Learned estimates of DFT results for possibly hypothetical materials (not simulated directly)

1. film of ZrO₂ (100) (Pca2₁) on SiSe₂ (110) (Ibam): ML-r2SCAN+rVV10 (remark: this method failed a lab check) work of separation 0.27 J/m²